# Surrogate-model predictions for possibly hypothetical materials (not calculations)

AlTi₄N₃ (0001)/HoTl (100) junction, fit 4 | ML-r2SCAN+rVV10 (remark: this method failed a lab check) | work of separation 3.39 J/m²
RbHgF₃ (110)/Ba₂BiSbO₆ (10-14) junction | ML-r2SCAN+rVV10 (remark: this method failed a lab check) | work of separation 1.45 J/m²
LiGa (111)/FeRh (100) junction | ML-r2SCAN+rVV10 (remark: this method failed a lab check) | work of separation 2.99 J/m²
Pm-3m TmIn3(100) on P4/mmm CoPt(001) | ML-r2SCAN+rVV10 (remark: this method failed a lab check) | work of separation 3.66 J/m²
I4/mmm Gd2BiO2(001) on P4/nmm SnO(001) | ML-r2SCAN+rVV10 (remark: this method failed a lab check) | work of separation 1.34 J/m²
MgSiN₂ (010)/ZrGeO₄ (001) junction | ML-r2SCAN+rVV10 (remark: this method failed a lab check) | work of separation 2.84 J/m²
Ca₂Ge (001)/NaErS₂ (0001) junction, fit 2 | ML-r2SCAN+rVV10 (remark: this method failed a lab check) | work of separation 0.82 J/m²
NbP (001)/Fe₄C₃ (0001) [R-3m] junction | ML-r2SCAN+rVV10 (remark: this method failed a lab check) | work of separation 4.33 J/m²
I-42d SiO2(101) on Pm-3m LaB6(111) | ML-r2SCAN+rVV10 (remark: this method failed a lab check) | work of separation 2.07 J/m²
ZnO (10-10)/CsF (110) junction, fit 2 | ML-r2SCAN+rVV10 (remark: this method failed a lab check) | work of separation 0.80 J/m²
Ni₂Si (001)/PbSe (100) junction | ML-r2SCAN+rVV10 (remark: this method failed a lab check) | work of separation 1.47 J/m²
Cmcm HfSi2(001) on Im-3m Ra(100), fit 3 | ML-r2SCAN+rVV10 (remark: this method failed a lab check) | work of separation 1.40 J/m²
Sr₂Ru₃O₁₀ (100)/MgS (100) junction | ML-r2SCAN+rVV10 (remark: this method failed a lab check) | work of separation 0.76 J/m²
CaF₂ (111)/Si₂CN₄ (100) junction, fit 2 | ML-r2SCAN+rVV10 (remark: this method failed a lab check) | work of separation 1.13 J/m²
P42/mnm FeGa3(001) on F-43m CdTe(100) | ML-r2SCAN+rVV10 (remark: this method failed a lab check) | work of separation 1.45 J/m²
V₃B₄ (001)/fcc Co (100) junction, fit 4 | ML-r2SCAN+rVV10 (remark: this method failed a lab check) | work of separation 4.84 J/m²
ScNi₂ (111)/LaCu₂ (10-11) junction | ML-r2SCAN+rVV10 (remark: this method failed a lab check) | work of separation 3.06 J/m²
I4/mmm Ca4Sb2O(001) on P63/mmc MoTe2(0001) | ML-r2SCAN+rVV10 (remark: this method failed a lab check) | work of separation 0.40 J/m²
Nb₃Sn (111)/rhombohedral BaTiO₃ (11-20) junction | ML-r2SCAN+rVV10 (remark: this method failed a lab check) | work of separation 2.17 J/m²
P4/mmm MnPt(110) on P63/mmc Ta2AlC(0001) | ML-r2SCAN+rVV10 (remark: this method failed a lab check) | work of separation 4.78 J/m²
Ta₂C (0001)/TiC (100) junction, fit 2 | ML-r2SCAN+rVV10 (remark: this method failed a lab check) | work of separation 4.44 J/m²
NbP (001)/Si₂N₂O (010) junction, fit 2 | ML-r2SCAN+rVV10 (remark: this method failed a lab check) | work of separation 3.05 J/m²
Ti₂O (01-11)/Mo₂N (101) junction | ML-r2SCAN+rVV10 (remark: this method failed a lab check) | work of separation 4.56 J/m²
NaI (100)/RuAl₂ (111) junction | ML-r2SCAN+rVV10 (remark: this method failed a lab check) | work of separation 0.45 J/m²